Estimated by a model fitted to DFT

Crystal	Space group	System	Functional	Result
monoclinic HfO2	-	Zr substituting for Hf as a nearest neighbour of substitutional Nb on the Hf site	estimated HSE06	binding energy (positive if they attract) (between neutral defects) 0 eV
α-Al2O3	-	Mn_Al-Mn_Al complex	ML-HSE06	energy lowering upon pairing, Mn_Al(-1) + Mn_Al(-1) → Mn_Al–Mn_Al(-2) -0.14 eV
wurtzite GaN	-	extra Be atom between lattice sites and one S atom in place of a host N atom on neighbouring sites	ML-predicted HSE06	pair binding energy for a Fermi level at the valence band's top -1.13 eV
bixbyite In2O3	-	extra Be atom between lattice sites next to interstitial C	ML-HSE06	complex binding energy for total charge +6 -2.18 eV
quartz (SiO2)	P3221	one H atom in an interstitial position and Be on the Si sublattice on neighbouring sites	ML-HSE06	binding energy (positive if they attract) (Be_Si(0) + H_i(+1) → Be_Si–H_i(+1)) 1.31 eV
monoclinic ZrO2	P21/c	B_Zr-Ca_Zr complex	surrogate HSE06	binding energy associated with B_Zr(-1) + Ca_Zr(0) → B_Zr–Ca_Zr(-1) 1.49 eV
β-Ga2O3	-	C_i-Mn_i complex	ML-HSE06	binding energy in the neutral charge state 0.81 eV
4H-SiC	P63mc	first-neighbour pair formed by the S_C substitutional defect and As substituting for Si	surrogate HSE06	complex binding energy, As_Si(+1) + S_C(+1) → As_Si–S_C(+2) -0.21 eV